# ML estimates for possibly hypothetical materials

ML-r2SCAN run on Sn3V2Ta2 (C2/m) finished: elastic stiffness C44 = 73.0 GPa
ML-r2SCAN run on ScAgHgS3 (P2_1/m) finished: elastic stiffness C44 = 13.4 GPa